Compound & Symmetry & Case & Functional & Result \\
\hline
Pd4BiAs & C2/c & - & ML-r2SCAN & modulus of rigidity 22.9 GPa \\
Ca3Ga3HgRh2 & I4/mmm & neutral Rh vacancy, Rh-rich & ML-r2SCAN & E$_{form}$ 1.59 eV \\